Values estimated by a neural network for materials that may not exist (not simulated directly)

[ML-r2SCAN] orthorhombic Cs2OsSbO7(010) slab in Imma, #74: surface energy per unit area = 0.36 J m⁻²
[ML-r2SCAN+rVV10 with HSE06 band edges] monolayer GaS on Pd(100) (remark: this method failed a lab check): n-SBH = 1.15 eV
[ML-r2SCAN] amorphous Co39B31P30 (at.%) (remark: a learned potential made the glass; the modulus is about 15% above a fully relaxed glass's): Young's modulus E = 170 GPa
[ML-r2SCAN] ZrIr3 on Cd2SeTe(001): γ_int = 0.76 J m⁻²
[ML-r2SCAN+rVV10] amorphous (HfO2)0.685(ZrO2)0.228(Ta2O5)0.087 (remark: a learned potential made the glass): Young's modulus E = 140 GPa
[ML-HSE06 on a learned potential's paths] Ca2AcSbO6 in Pc, Ca migration by the vacancy mechanism, charge: 2, path: the easiest: diffusion barrier = 1.42 eV
[ML-r2SCAN] crystalline Rh3WN4 on amorphous HfO2 with 4.5 O/nm² between them (remark: a learned potential made the glass): work per unit area to separate the interface without relaxation = 3.24 J m⁻²
[ML-HSE06] CdIn4Te3As4Se13 in P-43m, Se on In's site (remark: further charges may be stable): (+/0) CTL above the VBM = 0.59 eV
[ML-r2SCAN] tetragonal Ru3Al2Te in P4/nmm, #129: Drude plasma energy ħΩ_p = 4.11 eV
[ML-HSE06 with spin-orbit coupling where it matters, over all directions] orthorhombic CaPbSe2 in Pmc21, #26: electron band mass = 0.28 m₀
[ML-r2SCAN+rVV10] triclinic SrCa7Cu4Ag4Se16 in P-1, #2 (remark: without LO-TO splitting): maximum zone-center phonon frequency (no LO-TO splitting) = 256 1/cm
[ML-r2SCAN] orthorhombic Sc3SbO7 in Cmcm, #63: hole effective mass = 1.47 m₀
[ML-r2SCAN, quasi-harmonic to first order] monoclinic Sr2MgTeO6 in P21/c, #14: r2SCAN-calculated average linear thermal expansivity at T = 300 K = 10.1 ppm/K
[ML-r2SCAN] Te dissolved in Co at 550 K: intergranular segregation free energy = -0.86 eV
[ML-PBEsol + SOC] tetragonal SiAu2Al2 in P4/nmm, #129: ρ(300 K) = 15.8 micro-ohm cm
[ML-r2SCAN+rVV10] orthorhombic SrBe7F16 in Cmc21, #36: bulk modulus K = 32.2 GPa
[ML-r2SCAN] monoclinic ordered Ge0.5Si0.5Se2 in P21/c, #14, neutral selenium-site vacancy, selenium chemical potential at its upper limit: formation enthalpy = 1.39 eV
[ML-r2SCAN with HSE06 band edges] La5Mg3 on Si(111), with segregated F (remark: this method failed a lab check): n-SBH = 0.37 eV
[ML-r2SCAN+D3] amorphous Ge20Si11Se69 (at.%) (remark: a learned potential made the glass): formation energy = -0.22 eV per atom
[ML-r2SCAN+rVV10] bilayer GeBiO (remark: this method failed a lab check): interfacial work of separation = 0.348 J m⁻²
[ML-r2SCAN+rVV10] rhombohedral CGT(01-12) slab in R-3, #148, from the bulk band edges: VBM depth below vacuum = 5.19 eV
[ML-HSE06] rhombohedral Y3ScO6 in R-3, #148, native oxygen interstitial (remark: further charges may be stable): (+/0) CTL above the VBM = 0.75 eV
[ML-r2SCAN+rVV10] Fm-3m Pt(100)/Fm-3m Ba2MgWO6(110), lattice match 2 (remark: this method failed a lab check): separation work = 1.30 J m⁻²
[ML-r2SCAN+rVV10] I4/mcm TiSb2(110) on 4H SiC(10-10), fit 2 (remark: this method failed a lab check): separation work = 2.48 J m⁻²